# Predictions of a model fitted to DFT for real and hypothetical materials (not simulated directly)

At the ML-r2SCAN+rVV10 level, CdAg₂SiTe₄ (I-42m, tetragonal) (at 300 kelvin) shows a four-phonon percentage of the total scattering rate of heat-carrying phonons of 31.5.
At the ML-r2SCAN level, CrAl₂Be₂Mg₂N₆ (C2/m, monoclinic) (at 300 kelvin) shows a four-phonon percentage of the total scattering rate of heat-carrying phonons of 4.46.
According to ML-r2SCAN, barium lanthanum platinum oxide (BaLa₂PtO₅) (Cc, monoclinic) (at 300 kelvin) has a four-phonon percentage of the total scattering rate of heat-carrying phonons of 11.2.
According to ML-r2SCAN, Hg₃P₃N₇ (P2/c, monoclinic) (at 300 kelvin) has a four-phonon percentage of the total scattering rate of heat-carrying phonons of 15.3.